Rough figures, taken from calculations and perturbed at random.

Approximate hybrid DFT (HSE06) | substitutional nitrogen on the oxygen site next to substitutional nitrogen on the oxygen site in beta-Ga2O3 (C2/m) | metastable charge-state transition level (-1/-2) under the CBM | 0.93 eV
The metastable charge-state transition level (+4/+3) under the CBM for C on O's site next to N on O's site in bixbyite In2O3 (Ia-3), according to approximate hybrid DFT (HSE06), is about 1.41 eV.
The short answer is that the approximate hybrid DFT (HSE06) metastable charge-state transition level (-1/-2) under the CBM for C on O's site next to Ti on Hf's site in monoclinic HfO2 (P21/c) is 2.42 eV.
Approximate hybrid DFT (HSE06) metastable charge-state transition level (+2/+1) under the CBM for substitutional carbon on the oxygen site next to substitutional germanium on the silicon site in alpha-quartz SiO2 (remark: C_O–Ge_Si(+2) has rearranged away from the named sites; C_O–Ge_Si can rearrange into a lower defect): about 5.3 eV.
The approximate hybrid DFT (HSE06) functional places the metastable charge-state transition level (+4/+3) under the CBM for substitutional carbon on the oxygen site next to substitutional magnesium on the hafnium site in monoclinic HfO2 (remark: the host may rearrange around C_O–Mg_Hf(+4); C_O–Mg_Hf(+4) may not be converged) at 2.35 eV.
The metastable charge-state transition level (0/-1) under the CBM that approximate hybrid DFT (HSE06) assigns to substitutional hafnium on the silicon site next to a copper interstitial defect in α-quartz SiO2 (P3_221) (remark: the host may rearrange around Hf_Si–Cu_i(-1)) is 3.09 eV.
The metastable charge-state transition level (+6/+5) under the CBM obtained with approximate hybrid DFT (HSE06) for substitutional sulfur on the oxygen site next to substitutional silicon on the hafnium site in monoclinic HfO2 (P2_1/c) (remark: a level of S_O–Si_Hf may be missing) is 4.39 eV.
Here the metastable charge-state transition level (0/-1) under the CBM for Ca on Hf's site next to N on O's site in monoclinic HfO2 (P21/c) is given by approximate hybrid DFT (HSE06) as 3.12 eV.
Method: approximate hybrid DFT (HSE06); property: metastable charge-state transition level (+1/0) under the CBM; structure: Sr on Zr's site next to interstitial H in monoclinic ZrO2 (P21/c) (remark: the host may rearrange around Sr_Zr–H_i(+1)); value: 3.6 eV.
What does approximate hybrid DFT (HSE06) give for the metastable charge-state transition level (-2/-3) under the CBM of Si on Al's site next to a vacancy of N in wurtzite AlN (P63mc)? 0.75 eV.
For substitutional nitrogen on the oxygen site next to substitutional zirconium on the lanthanum site in hexagonal La2O3 (remark: the host may rearrange around N_O–Zr_La(+5); N_O–Zr_La(+5) may not be converged), the metastable charge-state transition level (+5/+4) under the CBM expected from approximate hybrid DFT (HSE06) is 4.5 eV.
This section concerns a zirconium monovacancy next to a hydrogen interstitial defect in ZrSiO4 (I4_1/amd) (remark: the host may rearrange around v_Zr–H_i(+1); the host may rearrange around v_Zr–H_i(0)), whose metastable charge-state transition level (+1/0) under the CBM in approximate hybrid DFT (HSE06) is 5.00 eV.
We consider substitutional nitrogen on the oxygen site next to substitutional yttrium on the titanium site in anatase (TiO2), for which the approximate hybrid DFT (HSE06) metastable charge-state transition level (+3/+2) under the CBM is 1.3 eV.
Approximate hybrid DFT (HSE06) metastable charge-state transition level (0/-1) under the CBM for substitutional niobium on the titanium site next to a titanium monovacancy in tetragonal SrTiO3 (remark: sensitive to the host's soft mode; the perfect host can distort, which the reference lacks; the host may rearrange around Nb_Ti–v_Ti(0); Nb_Ti–v_Ti can rearrange into a lower defect): 1.94 eV.
Next is Ba on Hf's site next to Mg on Hf's site in monoclinic HfO2 (P21/c) (remark: the host may rearrange around Ba_Hf–Mg_Hf(-2)), where approximate hybrid DFT (HSE06) puts the metastable charge-state transition level (-2/-3) under the CBM at 2.5 eV.
